Within ML-DFT (r2SCAN), MoRe on a HfSiO$_4$ substrate (remark: a learned potential made the glass) is found to have a rigid work of separation of 1.80 J m⁻².

The (0001) surface of SnSc$_2$NaO$_2$ (P$\bar{3}$m1) was studied in ML-DFT (r2SCAN), where its workfunction equals 2.74 eV.

potassium nonahydridorhenate (K$_2$ReH$_9$) (P$\bar{6}$2m) was studied in ML-DFT (r2SCAN), where its m$_h$ equals 9.3 m_e.

AgCu$_4$Pd$_{15}$ (Amm2) was studied in ML-DFT (r2SCAN), where its estimated VBM–CBM gap equals 0.00 eV.

Al$_2$MnBa (Cm) was studied in ML-DFT (r2SCAN), where its shear elastic modulus equals 27.9 GPa.

Within ML-r²SCAN with HSE06 band edges, the Sn vacancy (V$_{\mathrm{Sn}}$) in SnNiSi$_2$As$_4$ (I$\bar{4}$) (under the most favorable growth conditions for the defect) (remark: further charges may be stable) is found to have an E$_{form}$ (E$_F$ at midgap) of 1.78 eV.

Rh$_3$Hf on a SiO$_2$ substrate was studied in ML-DFT (r2SCAN) (remark: a learned potential made the glass), where its rigid work of separation equals 1.12 J m⁻².

Ti3Rh5 on α-Ga2O3(0001) was studied in ML-r²SCAN with HSE06 band edges (remark: this method failed a lab check), where its barrier height Φ$_{Bn}$ equals 0.56 eV.

GeAs$_2$CO$_2$F$_{14}$ (Pnma) was studied in ML-DFT (r2SCAN), where its static dielectric constant κ equals 3.95.

MgW2Zn3 (Pmm2) was studied in ML-DFT (r2SCAN), where its intraband plasma frequency equals 4.00 eV.

Within ML-DFT (r2SCAN), crystalline Au$_3$Cu on a HfO$_2$ substrate (remark: a learned potential made the glass) is found to have a rigid work of separation of 0.60 J m⁻².

Within ML-r²SCAN+U+rVV10, the (010) surface of MoSi$_2$O$_7$ (Cc) is found to have a surface formation energy of 1.26 J m⁻².

PbBi$_2$S$_4$(001) with a ZnTe(110) overlayer, lattice match 3 was studied in ML-r²SCAN+rVV10 (remark: this method failed a lab check), where its work of interfacial separation equals 0.37 J m⁻².

Within an ML model of a dielectric-dependent hybrid + spin-orbit coupling, the β-(In$_x$Ga$_{1-x}$)$_2$O$_3$ (x = 0.125)/β-(Al$_x$Ga$_{1-x}$)$_2$O$_3$ (x = 0.75) heterojunction on β-Al$_{1.25}$Ga$_{0.75}$O$_3$(001) (remark: this method failed a lab check) is found to have a band offset CBM(β-Al$_{1.5}$Ga$_{0.5}$O$_3$) − CBM(β-In$_{0.25}$Ga$_{1.75}$O$_3$) of 1.65 eV.

the Ge(100)/CdCN$_2$(11$\bar{2}$0) heterojunction was studied in ML-r²SCAN+rVV10 with HSE06 band edges, where its band offset VBM(Ge) − VBM(CdCN$_2$) equals 1.87 eV.

ThSi$_{10}$P$_2$H$_{22}$Se$_3$Cl$_6$ (P2$_1$/c) was studied in ML-hybrid DFT (HSE06), where its estimated VBM–CBM gap equals 3.79 eV.

GeMoSe5 (Pc) was studied in ML-r²SCAN+rVV10 (remark: without LO-TO splitting), where its highest optical phonon frequency at Γ equals 346 1/cm.

Within an ML model of a learned potential, amorphous Sb41Te59 is found to have a dens. of 6.04 g/cm3.

Within ML-DFT (r2SCAN), the (10$\bar{1}$2) surface of PdK$_2$C$_2$ (P$\bar{3}$m1) (from the bulk band edges) is found to have an IP of 3.36 eV.

Ba$_2$ZnScB$_3$Te$_9$ (P$\bar{1}$) was studied in ML-DFT (r2SCAN) (remark: without LO-TO splitting), where its highest optical phonon frequency at Γ equals 651 1/cm.

Within ML-DFT (r2SCAN), SrRa$_3$Si$_{10}$P$_{16}$ (P$\bar{4}$m2) (evaluated at temperature T = 300 K) is found to have a κ$_{lat}$ without phonon-isotope scattering of 3.09 W m-1 K-1.

the GaP(110)/CuInSe$_2$(110) heterojunction was studied in ML-r²SCAN+rVV10 with HSE06 band edges, where its band offset VBM(GaP) − VBM(CuInSe$_2$) equals -0.16 eV.

Within ML-DFT (r2SCAN), Zn2SnO4 (R-3) is found to have an ion-clamped dielectric constant of 3.70.

Within ML-r²SCAN with HSE06 band edges, I substituting for Te (I$_{\mathrm{Te}}$) in MgCu$_2$LiCs$_3$Te$_4$ (C2/m) (under the most favorable growth conditions for the defect) (remark: further charges may be stable) is found to have an E$_{form}$ (E$_F$ at midgap) of 1.31 eV.